Estimates, from a fitted model

For each compound: ML-estimated fundamental gap [eV]; ML-estimated polycrystalline bulk modulus [GPa]; ML-estimated atomic volume [Å^3]
I-4 Na2CdGeS4 is 2.9, 32.9, 24.0
CdSi2O5 is 5.3, 172, 10.29
SrAg2SnS4 is 1.6, 40.4, 23.6
Ca2.7Ba0.3WN4 is 2.7, 89, 16.26
CaZnSe0.92S0.08O is 3.3, 70, 18.82
SnNCl is 2.5, 40.2, 19.07
Na3GdBr3Cl3 is 5.0, 21.3, 27.7
AgCu3TiSe0.08Te3.92 is 0.9, 44.8, 24.3